compound & functional & electron barrier [eV] \\
\hline
fluorite-type BaF2(111) with a Pt3Sn(111) overlayer & ML-r2SCAN+rVV10 with HSE06 band edges & 4.0 \\
andalusite-type Al2SiO5(101) with an Ag(111) overlayer & ML-r2SCAN+rVV10 with HSE06 band edges & 2.8 \\
β-NaFeO2-type LiGaO2(010) with an Al(111) overlayer & ML-r2SCAN+rVV10 with HSE06 band edges & 0.8 \\
orthorhombic perovskite-type LaScO3(100) with a Ni(111) overlayer & ML-r2SCAN+rVV10 with HSE06 band edges & 2.4 \\
orthorhombic perovskite-type LaInO3(100) with a Mg(0001) overlayer & ML-r2SCAN+rVV10 with HSE06 band edges & 0.7 \\
rhombohedral perovskite-type LaAlO3(11−20) with a Sn(100) overlayer & ML-r2SCAN+rVV10 with HSE06 band edges & 1.4 \\
X1 oxyorthosilicate-type La2SiO5(100) with an Au(111) overlayer & ML-r2SCAN+rVV10 with HSE06 band edges & 3.8 \\
bixbyite-type Sc2O3(110) with a Na(110) overlayer & ML-r2SCAN+rVV10 with HSE06 band edges & 1.2 \\
Cu(111) on BaF2(110) (fluorite structure) & ML-r2SCAN+rVV10 with HSE06 band edges & 4.1 \\
spinel-type ZnAl2O4(001) with a Cu(111) overlayer & ML-r2SCAN+rVV10 with HSE06 band edges & 2.6 \\
orthorhombic perovskite-type SrHfO3(001) with a Ti(0001) overlayer & ML-r2SCAN+rVV10 with HSE06 band edges & 0.9 \\
V(110) on ZnGa2O4(001) (spinel structure) & ML-r2SCAN+rVV10 with HSE06 band edges & 0.3 \\
Ti(0001) on Pb-ended PbTiO3(100) (tetragonal perovskite structure) & ML-r2SCAN+rVV10 with HSE06 band edges & 0.5 \\
SiO2(111) (α-cristobalite type) with an Al(111) overlayer & ML-r2SCAN+rVV10 with HSE06 band edges & 4.1 \\
Ca(111) on SiC(10−10) (4H structure) & ML-r2SCAN+rVV10 with HSE06 band edges & 1.8 \\
La-terminated X1 oxyorthosilicate-type La2SiO5(010) with a Li(110) overlayer & ML-r2SCAN+rVV10 with HSE06 band edges & 1.2 \\
fluorite-type PbF2(110) with a Re(0001) overlayer & ML-r2SCAN+rVV10 with HSE06 band edges & 2.3 \\
Ir(001) on NaCl(110) (rock salt structure) & ML-r2SCAN+rVV10 with HSE06 band edges & 2.9 \\
Ba(110) on TiO2(101) (anatase structure) & ML-r2SCAN+rVV10 with HSE06 band edges & 0.0 \\
SnO2-terminated cubic perovskite-type BaSnO3(001) with a Hf(0001) overlayer & ML-r2SCAN+rVV10 with HSE06 band edges & -0.7 \\
SiO2(101) (α-cristobalite type) with a Pt(111) overlayer & ML-r2SCAN+rVV10 with HSE06 band edges & 4.7 \\
spinel-type MgAl2O4(001) with a CoAl(110) overlayer & ML-r2SCAN+rVV10 with HSE06 band edges & 3.4 \\
orthorhombic perovskite-type NaTaO3(120) with a Ni(001) overlayer & ML-r2SCAN+rVV10 with HSE06 band edges & 0.4 \\
fluorite-type PbF2(111) with a Sn(100) overlayer & ML-r2SCAN+rVV10 with HSE06 band edges & 2.1 \\